ML-r2SCAN+rVV10 with HSE06 band edges predicts that the point defect V_Au in BaYAuTeS2 in Cmcm (in the growth that favours it most) (remark: further charges may be stable) has a defect formation energy at the valence band maximum (q = 0) of 0.85 eV. ML-r2SCAN+rVV10 with HSE06 band edges gives the point defect V_Zn in Na6Zn2CdCoS7 in I4mm (in the growth that favours it most) (remark: further charges may be stable) a defect formation energy at the valence band maximum (q = 0) of 1.57 eV. ML-r2SCAN+rVV10 with HSE06 band edges gives the point defect Eu_Ca in CaZn2Sb2 in P-3m1 (in the growth that favours it most) (remark: further charges may be stable) a defect formation energy at the valence band maximum (q = 0) of 0.04 eV. ML-r2SCAN with HSE06 band edges predicts that the point defect N_Ge in Ba2Ge3S8 in P2_1 (in the growth that favours it most) (remark: further charges may be stable) has a defect formation energy at the valence band maximum (q = 0) of 3.25 eV. ML-r2SCAN+rVV10 with HSE06 band edges gives the point defect Te_Cl in InTeCl in Pnnm (in the growth that favours it most) (remark: further charges may be stable) a defect formation energy at the valence band maximum (q = 0) of 0.94 eV. ML-r2SCAN with HSE06 band edges gives the point defect Zn_Mg in CaMg(SiO3)2 in R-3 (in the growth that favours it most) (remark: further charges may be stable) a defect formation energy at the valence band maximum (q = 0) of 0.11 eV. ML-r2SCAN with HSE06 band edges predicts that Sb on Sn's site in Nb2NiRuSn2 in I-42d (in the growth that favours it most) (remark: further charges may be stable) has a defect formation energy at the valence band maximum (q = 0) of 0.14 eV. ML-r2SCAN with HSE06 band edges gives the point defect N_O in MgO in Fm-3m (in the growth that favours it most) (remark: further charges may be stable) a defect formation energy at the valence band maximum (q = 0) of 1.77 eV. ML-r2SCAN+rVV10 with HSE06 band edges gives Li on Se's site in Li4BaSe3 in R-3m (in the growth that favours it most) (remark: further charges may be stable) a defect formation energy at the valence band maximum (q = 0) of 1.72 eV. ML-r2SCAN with HSE06 band edges gives the point defect P_S in ZnGeS3N4O8 in P-1 (in the growth that favours it most) (remark: further charges may be stable) a defect formation energy at the valence band maximum (q = 0) of 2.44 eV. ML-r2SCAN+rVV10 with HSE06 band edges predicts that the point defect Li_Zn in Zn2TeSe in P3m1 (in the growth that favours it most) (remark: further charges may be stable) has a defect formation energy at the valence band maximum (q = 0) of 0.55 eV. ML-r2SCAN with HSE06 band edges predicts that the point defect Br_O in MgZn3O4 in Cm (in the growth that favours it most) (remark: further charges may be stable) has a defect formation energy at the valence band maximum (q = 0) of 1.56 eV.